Output of a DFT surrogate.

HgCd3Te4 [P-43m, cubic], lithium on the cadmium site (Li_{Cd})
functional: ML-r2SCAN+rVV10 with HSE06 band edges
remark: further charges may be stable
trap level Et − Ev (0/-1): 0.0 eV

Zr2Pt2GaBi [I-42d, tetragonal], tin on the bismuth site (Sn_{Bi})
functional: ML-r2SCAN with HSE06 band edges
remark: further charges may be stable
trap level Et − Ev (0/-1): 0.0 eV